1. cubic ScNbMn4 in F-43m: ML-r²SCAN absorption of a small sphere in water (400 to 700 nm) 13 μm²/μm³
2. tetragonal V2TaFe in P4/mmm: ML-r²SCAN absorption of a small sphere in water (400 to 700 nm) 11 μm²/μm³
3. hexagonal Ca2GaIn2Si in P-6m2: ML-r²SCAN absorption of a small sphere in water (400 to 700 nm) 13 μm²/μm³
4. YCoPtZn in F-43m: ML-r²SCAN absorption of a small sphere in water (400 to 700 nm) 20 μm²/μm³
5. Ca4Pt2Cu in R-3m: ML-r²SCAN absorption of a small sphere in water (400 to 700 nm) 27 μm²/μm³
6. orthorhombic GaPb4 in Cmc21: ML-r²SCAN absorption of a small sphere in water (400 to 700 nm) 8.1 μm²/μm³
7. Sr2Ru2S2N in C2/m: ML-r²SCAN absorption of a small sphere in water (400 to 700 nm) 21 μm²/μm³
8. orthorhombic ORuPd in Imma: ML-r²SCAN absorption of a small sphere in water (400 to 700 nm) 15 μm²/μm³
9. hexagonal LaYCo8B2 in P6/mmm: ML-r²SCAN absorption of a small sphere in water (400 to 700 nm) 15 μm²/μm³
10. orthorhombic TiMg5Au2 in Immm: ML-r²SCAN absorption of a small sphere in water (400 to 700 nm) 15 μm²/μm³
11. tetragonal VMnAl in P4/nmm: ML-r²SCAN absorption of a small sphere in water (400 to 700 nm) 10 μm²/μm³
12. RhSn2 in I41/amd: ML-r²SCAN absorption of a small sphere in water (400 to 700 nm) 13 μm²/μm³
13. hexagonal CaSi4Al in P6/mmm: ML-r²SCAN absorption of a small sphere in water (400 to 700 nm) 10 μm²/μm³
14. tetragonal Ni6ScSe2 in I4mm: ML-r²SCAN absorption of a small sphere in water (400 to 700 nm) 18 μm²/μm³
15. orthorhombic TaNbP in Pnma: ML-r²SCAN absorption of a small sphere in water (400 to 700 nm) 13 μm²/μm³
16. orthorhombic Mg5Au6Ga in Immm: ML-r²SCAN absorption of a small sphere in water (400 to 700 nm) 8.1 μm²/μm³
17. orthorhombic P4Ru2Pt3Au3 in Cmmm: ML-r²SCAN absorption of a small sphere in water (400 to 700 nm) 13 μm²/μm³
18. trigonal Y3GePo2 in P-3m1: ML-r²SCAN absorption of a small sphere in water (400 to 700 nm) 13 μm²/μm³
19. PdSc2Au2 in Cmc21: ML-r²SCAN absorption of a small sphere in water (400 to 700 nm) 18 μm²/μm³
20. orthorhombic SrRhSb2 in Cmcm: ML-r2SCAN+rVV10 absorption of a small sphere in water (400 to 700 nm) 21 μm²/μm³
21. cubic Ca6Ti2OC in P-43m: ML-r²SCAN absorption of a small sphere in water (400 to 700 nm) 28 μm²/μm³
22. V2WB in P4/mmm: ML-r²SCAN absorption of a small sphere in water (400 to 700 nm) 10 μm²/μm³
23. monoclinic Ca3TcNb2N6 in C2/m: ML-r²SCAN absorption of a small sphere in water (400 to 700 nm) 14 μm²/μm³
24. Ni5PdZn2 in I4/mmm: ML-r²SCAN absorption of a small sphere in water (400 to 700 nm) 18 μm²/μm³